- Gd2MgB2PtO8 (P21/c): ML-PBEsol+U (remark: without LO-TO splitting) maximum zone-center phonon frequency (no LO-TO splitting) 1252 cm⁻¹
- In4SeIr3 (P-31m): ML-r²SCAN resistivity ρ at 300 K 36 μΩ-cm
- a-ZrTiGaAlOx (Zr:Ti:Ga:Al = 66:13:13:8): ML-r²SCAN+rVV10 (remark: a learned potential made the glass) mass per unit volume 5.1 g/cc
- KCuMgTe2 (Pca21), Sb on Te's site: ML-HSE (remark: further charges may be stable) transition level ε(0/1-) measured from the VBM 0.6 eV
- Y3TaO7 (yttrium tantalum oxide) (P-1), yttrium–tantalum anti-site defect pair, charge: 0: ML-r²SCAN ΔE for site exchange of a nearby atom pair 1.3 eV
- Ba(BrO3)2 (C2/c): ML-r²SCAN (remark: without LO-TO splitting) maximum zone-center phonon frequency (no LO-TO splitting) 850 cm⁻¹
- Ti (P63/mmc), dilute Mn solute: ML-r²SCAN enthalpy of solution from the pure element 0.1 eV
- P21/m HfTe3(001) on R-3m BaTiF6(10-10): ML-r²SCAN+rVV10 (remark: this method failed a lab check) W_sep 0.2 J m-2
- a-Ga–Ge–As–Te (9 at.% Ga, 3 at.% Ge, 41 at.% As and 47 at.% Te): an ML model of a learned potential density (d) 5.2 g/cc
- AgBe2In3F8 (silver beryllium indium fluoride) (P-3m1): ML-HSE predicted energy band gap 3.4 eV
- manganese gallate (Fd-3m): ML-r²SCAN effective mass of electrons 0.3 m_e
- amorphous Hf42P41Ca17 oxynitride with 51% N: ML-r²SCAN+rVV10 (remark: a learned potential made the glass) mass per unit volume 5.9 g/cc
- LaAlxLu1−xO3 (x = 0.5)/KTaO3 interface (substrate: NdScO3(001)): an ML model of a dielectric-dependent hybrid+SOC (remark: this method failed a lab check) CBM of KTaO3 relative to LaAl0.5Lu0.5O3 -3.0 eV
- K2Cd3As3P13 (R3): ML-HSE electronic contribution to the dielectric constant 7.0
- TiN(001) on SrMoO4(112): ML-r²SCAN+rVV10 with HSE06 band edges E_c − E_F at the interface 0.5 eV
- Ca2Sn2AsSb3 (C2): ML-r²SCAN and r²SCAN+rVV10 low-frequency dielectric constant 21